{"compound": "TaScGe2P3", "space_group": "P21/m", "method": "ML-DFT-r2SCAN", "predicted bandgap [eV]": 0.0}
{"compound": "(023) EuGd₂Te₄ surface", "space_group": "P2/m", "method": "an ML model of the study of adsorption in HSE06 (starting from r2SCAN's structures)", "HSE06 adsorption energy of S [eV]": -0.7}